Rough figures, taken from calculations and perturbed at random

hexagonal La₂O₃ (space group P-3m1, No. 164), Ge_{La}-Si_{La} associate by approximate HSE06 (remark: some electrons of Ge_La–Si_La(-4) may be the host's own; Ge_La–Si_La(-4) may not be converged; the host may rearrange around Ge_La–Si_La(-4)) -> E_c − ε(-4/-2) 0.31 eV
InGaZnO₄ (space group P2/m, No. 10), Hf_{In}-Fᵢ associate, ordered alloy by approximate HSE06 (remark: the host may rearrange around Hf_In–F_i(+1); Hf_In–F_i can rearrange into a lower defect) -> E_c − ε(0/+1) 2.25 eV
monoclinic ZrO₂ (space group P2₁/c, No. 14), Hf_{Zr}-Ta_{Zr} associate by approximate HSE06 -> E_c − ε(0/+1) 0.51 eV
ferroelectric orthorhombic HfO₂, Si_{Hf} defect by approximate HSE06 -> E_c − ε(-2/-1) 1.03 eV
diamond cubic Si (space group Fd-3m, No. 227), Pt_{Si}-Hᵢ associate by approximate HSE06 -> E_c − ε(0/+1) 0.65 eV
zinc-blende GaSb (space group F-43m, No. 216), Ga_{Sb}-V_{Sb} associate by approximate HSE06 (remark: Ga_Sb–v_Sb(-3) can rearrange into a lower defect; the host may rearrange around Ga_Sb–v_Sb(-3); Ga_Sb–v_Sb can rearrange into a lower defect) -> E_c − ε(-3/-1) 0.07 eV
β-Si₃N₄, V_{Si} defect by approximate HSE06 (remark: v_Si(-4) may not be converged; v_Si can rearrange into a lower defect) -> E_c − ε(-4/-3) 2.5 eV
ordered Hf₀.₅Zr₀.₅O₂ (space group Pc, No. 7), Ti_{Hf}-Y_{Zr} associate, ordered alloy by approximate HSE06 -> E_c − ε(-1/0) 4.82 eV